## Bi4(P2Se6)3 (space group P-1, triclinic), arsenic at the selenium position
ML-HSE06 hybrid DFT results
remark: further charges may be stable
acceptor level (0/-) above E_v: 0.64 eV

## Tl2CaO4 (space group Cmcm, orthorhombic), sodium at the calcium position
ML-HSE06 hybrid DFT results
remark: further charges may be stable
acceptor level (0/-) above E_v: 0.39 eV

## SrCu2O2 (space group I41/amd, tetragonal), hydrogen interstitial defect
ML-r2SCAN with HSE06 band edges results
remark: further charges may be stable
acceptor level (0/-) above E_v: 2.12 eV

## Ga4SbAs3 (space group P-43m), Mg on Ga's site
ML-DD-RSH-CAM results
remark: further charges may be stable
acceptor level (0/-) above E_v: 0.01 eV

## TlPTeO5 (space group P-1, triclinic), phosphorus-on-thallium antisite defect
ML-r2SCAN with HSE06 band edges results
remark: further charges may be stable
acceptor level (0/-) above E_v: 3.39 eV

## ZrS2 (space group R-3m, rhombohedral), tantalum at the zirconium position
ML-HSE06 hybrid DFT results
remark: further charges may be stable
acceptor level (0/-) above E_v: 1.73 eV

## Sm2S3 (space group Pnma, orthorhombic), sulfur-site vacancy
ML-DD-RSH-CAM results
remark: further charges may be stable; 4f levels left out
acceptor level (0/-) above E_v: 1.96 eV

## Bi12SiO20 (space group I23, cubic), europium at the bismuth position
ML-r2SCAN with HSE06 band edges results
remark: further charges may be stable
acceptor level (0/-) above E_v: 2.45 eV

## GaPO4 (space group P3121), Mg on Ga's site
ML-HSE06 hybrid DFT results
remark: further charges may be stable
acceptor level (0/-) above E_v: 1.10 eV

## GeSe2 (space group Fdd2, orthorhombic), gallium at the germanium position
ML-r2SCAN+rVV10 with HSE06 band edges results
remark: further charges may be stable
acceptor level (0/-) above E_v: 0.69 eV

## BPS4 (space group I222, orthorhombic), beryllium at the boron position
ML-HSE06 hybrid DFT results
remark: further charges may be stable
acceptor level (0/-) above E_v: 0.62 eV

## Zn2V2O7 (space group P21/c, monoclinic), vanadium self-interstitial
ML-r2SCAN with HSE06 band edges results
remark: further charges may be stable
acceptor level (0/-) above E_v: 3.42 eV

## Cu2CdSiTeS3 (space group Cm, monoclinic), phosphorus at the silicon position
ML-r2SCAN with HSE06 band edges results
remark: further charges may be stable
acceptor level (0/-) above E_v: 1.35 eV

## InGaP2 (space group I-42d), Ni on Ga's site
ML-HSE06 hybrid DFT results
remark: further charges may be stable
acceptor level (0/-) above E_v: 0.35 eV

## LuBiO3 (space group Pnma, orthorhombic), nickel at the lutetium position
ML-r2SCAN with HSE06 band edges results
remark: further charges may be stable
acceptor level (0/-) above E_v: 0.56 eV

## Cs6AlSb3 (space group P21/m), O on Sb's site
ML-DD-RSH-CAM results
remark: further charges may be stable
acceptor level (0/-) above E_v: 1.47 eV